Estimated by a model fitted to DFT

4H-SiC, Al occupying one C site directly beside a single Cl interstitial
functional: ML-predicted HSE06
energy released by the reaction Al_C(-1) + Cl_i(+1) → Al_C–Cl_i(0): 1.25 eV